-- ML-estimated band gap of Ga0.08SnBi0.92PS4 is 2.2 electron volts
Likewise, GeSb (germanium antimonide) possesses an ML-estimated band-gap energy of 0.29 eV.
In contrast, Na3Eu14Nb6O36 (R-3c, No. 167) has an ML-estimated bandgap of 3.68 eV.
# ML-estimated fundamental gap of Al1.96Fe0.04O3 (space group R-3c, No. 167): 5.5 eV
The room-temperature ML-estimated bandgap for LiNbSe2O7 is approximately 3.93 eV.
Ag6Ir0.6Si0.4O8Se    ML-estimated fundamental gap    1.04 eV
Correction: the ML-estimated bandgap of Ag3PSeO3 is 2.33 eV.
YbRhO3 is known to have a room-temperature ML-estimated band gap of 1.73 eV.
Property summary for Al0.92Ga0.08TlS2: ML-estimated band gap energy, 2.95 eV.
Ag8SiSe6 is characterized by an ML-estimated bandgap of 1.23 eV.
In the case of SrB2O3F2, the room-temperature ML-estimated band gap is 8.6 electronvolts.
<!-- Cr0.5Sc0.5Cu3Se3 ML-estimated band gap: 0.55 eV -->